Within ML-HSE06 + spin-orbit coupling, the MgSe/ZnSTe (Te fraction 0.625) interface on a (001) InP substrate (remark: this method failed a lab check) is found to have a hole barrier from the first layer into the second of -1.6 eV.
Within an ML model of a learned potential, amorphous Si₀.₇₈Ta₀.₁₆Al₀.₀₆O₁.₁₃₄N₀.₆₁₁ is found to have a density of 3.6 g/cm³.
Within ML-GGA-PBEsol, La2Pt2Al (C2/c) is found to have a formation energy of -1.0 eV/atom.
Within ML-HSE06, CaGaGe₂As₃ (Pnma, #62) is found to have an estimated band gap of 0.8 eV.